Estimates for ideal, clean interfaces

Within ML-estimated r2SCAN+rVV10, the Zn (0001)/Re-terminated ReB2 (0001) interface (remark: this method has passed no lab check, and failed one on pairs that react) is found to have a W_sep of 3.09 J m-2.
hexagonal CdS (0001)A on a Nd2O2S (0001) substrate was studied in ML-estimated r2SCAN+rVV10, where its W_sep equals 0.7 J m-2.
Within ML-estimated r2SCAN+rVV10, NiMnSb (110) on a CoB (001) substrate is found to have a W_sep of 3.12 J m-2.
Within ML-estimated r2SCAN+rVV10, Zr (0001) on a K (100) substrate is found to have a W_sep of 0.91 J m-2.
Within ML-estimated r2SCAN+rVV10, ZrAl3 (101) on a NiAl (110) substrate is found to have a W_sep of 2.8 J m-2.
Nb3Au (110) on a TaB2 (10-11) substrate was studied in ML-estimated r2SCAN+rVV10, where its W_sep equals 4.21 J m-2.
the La (001)/B-terminated VB2 (0001) interface was studied in ML-estimated r2SCAN+rVV10 (remark: this method has passed no lab check, and failed one on pairs that react), where its W_sep equals 4.02 J m-2.
Within ML-estimated r2SCAN+rVV10, Pd3Sn (111) on a TiSb2 (112) substrate is found to have a W_sep of 2.14 J m-2.
the Rh (111)/B-terminated ZrB2 (0001) interface was studied in ML-estimated r2SCAN+rVV10 (remark: this method has passed no lab check, and failed one on pairs that react), where its W_sep equals 5.38 J m-2.
TaN (10-11) [P-6m2] on a DyCl3 (010) substrate was studied in ML-estimated r2SCAN+rVV10 (remark: this method failed a lab check: work of separation), where its W_sep equals 1.25 J m-2.
Within ML-estimated r2SCAN+rVV10, BaSiO3 (001) on a BaCO3 (100) substrate is found to have a W_sep of 0.66 J m-2.
Amm2 KNbO3(100) on R3c BiFeO3(11-20) was studied in ML-estimated r2SCAN+rVV10, where its W_sep equals 0.81 J m-2.
PtSi (011) on a SnF4 (001) substrate was studied in ML-estimated r2SCAN+rVV10 (remark: this method failed a lab check: work of separation), where its W_sep equals 1.12 J m-2.
CaO2 (001) on a GaP (110) substrate was studied in ML-estimated r2SCAN+rVV10, where its W_sep equals 1.75 J m-2.
MgGeN2 (010) on a Sr2Ge (001) substrate was studied in ML-estimated r2SCAN+rVV10, where its W_sep equals 1.01 J m-2.
Within ML-estimated r2SCAN+rVV10, Fm-3m Pt(110) on P63mc CdS(11-20) (remark: this method failed a lab check: work of separation) is found to have a W_sep of 1.94 J m-2.
IrO2 (110) on an InTe (111) substrate was studied in ML-estimated r2SCAN+rVV10, where its W_sep equals 2.09 J m-2.
Cu2O (110) on a RbGeI3 (110) substrate was studied in ML-estimated r2SCAN+rVV10, where its W_sep equals 0.67 J m-2.
Within ML-estimated r2SCAN+rVV10, cubic TaN (100) on a LaSb (100) substrate is found to have a W_sep of 1.31 J m-2.
I4/mcm CuAl2(211) on Pm-3m PrHg(100) was studied in ML-estimated r2SCAN+rVV10, where its W_sep equals 2.52 J m-2.
Within ML-estimated r2SCAN+rVV10, Cu2SnTe3 (010) on a cubic CsPbBr3 (100) substrate (remark: this method failed a lab check: work of separation) is found to have a W_sep of 0.33 J m-2.
t-ZrO2 (101) on a CuGaSe2 (101) substrate was studied in ML-estimated r2SCAN+rVV10, where its W_sep equals 0.62 J m-2.
LaRhO3 (110) on a SrMnO3 (111) substrate was studied in ML-estimated r2SCAN+rVV10, where its W_sep equals 2.29 J m-2.
Ag3Sn (021) on a WB (001) substrate was studied in ML-estimated r2SCAN+rVV10, where its W_sep equals 2.12 J m-2.
Ca3VN3 (100) on a TaON (100) substrate was studied in ML-estimated r2SCAN+rVV10, where its W_sep equals 1.4 J m-2.
Within ML-estimated r2SCAN+rVV10, FeAl6 (001) on an YCo5 (10-10) substrate is found to have a W_sep of 4.44 J m-2.
Within ML-estimated r2SCAN+rVV10, Au (100) on a NbAs (101) substrate is found to have a W_sep of 2.46 J m-2.
Sn (110) on a SmRh (111) substrate was studied in ML-estimated r2SCAN+rVV10, where its W_sep equals 2.82 J m-2.
Within ML-estimated r2SCAN+rVV10, I4/mcm Zr2Ni(211) on Fm-3m Al(100) is found to have a W_sep of 3.74 J m-2.
Li (100) on a hexagonal Co (0001) substrate was studied in ML-estimated r2SCAN+rVV10, where its W_sep equals 2.22 J m-2.
NaCl (110) on a RbLaSe2 (10-14) substrate was studied in ML-estimated r2SCAN+rVV10, where its W_sep equals 0.34 J m-2.
TiIr3 (110) on an IrO2 (101) substrate was studied in ML-estimated r2SCAN+rVV10, where its W_sep equals 3.98 J m-2.